# Learned estimates of DFT results for materials that may not exist

Formula	Symmetry	Method	Plasma energy [eV]
CsZr$_{18}$Se$_{20}$	No. 25	ML-r²SCAN	2.19